# Learned estimates of DFT results for known or invented materials (not calculations)

[ML-r2SCAN] Y5P4Se (space group Immm): cohesive energy = 5.62 eV/atom